Please note that all values here are machine-learned estimates of the indicated method's results, not actual calculations or measurements. Some random noise has been added.

For the binding energy (positive if they attract) (between neutral defects) of the Li-Hf pair (Li_Si–Hf_i) in zinc-blende SiGe (an ordered alloy), ML-estimated HSE06 hybrid DFT yields 2.5 eV.
For the defect in diamond-cubic Ge (Fd-3m) made by adding interstitial W to a single BiV defect, the attachment energy (one extra neutral interstitial joining a neutral cluster, positive if bound) at the ML-estimated HSE06 hybrid DFT level of theory is 2.4 eV.
The ML-estimated HSE06 hybrid DFT prediction for the overall cluster binding energy (all species neutral, positive when more stable than the fully separated parts) of the vacancy-centred S2Bi2V cluster in diamond-cubic Ge is about 7.3 eV.
For interstitial Au next to interstitial N in diamond cubic Si (Fd-3m), the pairing energy for neutral defects (energy cost of separating the pair) at the ML-estimated HSE06 hybrid DFT level of theory is 1.41 eV.
The ML-estimated r2SCAN meta-GGA functional places the dopant segregation energy (best interface site relative to the semiconductor interior, negative if the interface is preferred) for substitutional Zn on the Si site at the plane of contact between Y3Ge5 (AlB2 type with ordered vacancies) and Si(111) (remark: an idealized interface) at about -1.40 eV.
The ML-estimated HSE06 hybrid DFT result for the binding energy (positive = bound) for neutral defects of a pair made of vanadium at the gallium position and tellurium at the arsenic position in zinc-blende GaAs (F-43m, No. 216) is 0.31 eV.
With the ML-estimated r2SCAN meta-GGA functional, the dopant segregation energy (best interface site relative to the semiconductor interior, negative if the interface is preferred) for HfGe2 on Si(110) with substitutional Te on the Si site at the interface (remark: an idealized interface) works out to -2.13 eV.
For the Va_N–Fe_B pair in BN (No. 216), the binding energy (positive if they attract) (between neutral defects) expected from ML-estimated HSE06 hybrid DFT is 2.8 eV.
Estimated dopant segregation energy (best interface site relative to the semiconductor interior, negative if the interface is preferred) for the Te_Si substitutional defect sitting between the amorphous CaO film and the Si(100) surface (remark: an idealized interface; a learned potential made the glass) (ML-estimated r2SCAN meta-GGA): -0.5 eV.
For reference, the ML-estimated HSE06 hybrid DFT binding energy (neutral defects, positive means attraction) for a substitutional manganese impurity neighboring a substitutional iron impurity (Mn_Si–Fe_Si) in Si is about 1.39 eV.
Turning to a Cu–Pt defect pair ($\mathrm{Cu_{i}}$–$\mathrm{Pt_{i}}$) in zinc blende gallium monoarsenide, the ML-estimated HSE06 hybrid DFT binding energy E$_b$ (neutral defects, isolated defects minus complex) amounts to 0.3 eV.
When S at an interstitial site at the junction of Pd3P and SiGe(100) (remark: an idealized interface) is treated with ML-estimated r2SCAN meta-GGA, the minimum segregation energy (interface minus semiconductor interior, at the most favourable site) is -2.9 eV.
ML-estimated HSE06 hybrid DFT total cluster binding energy for a complex of one vacancy and three P on adjoining lattice sites in Si (remark: all defects neutral): 5.10 eV.
At the ML-estimated HSE06 hybrid DFT level, the incremental interstitial binding energy for interstitial Zr attached to a cluster of one Bi substituted next to a vacancy in diamond cubic Si (Fd-3m) (remark: all defects neutral) is about 2.82 eV.
In the ML-estimated HSE06 hybrid DFT description of the V_Si–Br_O pair in zircon-type ZrSiO4, the binding energy Eb (neutral defects, > 0 is attractive) is 8.8 eV.
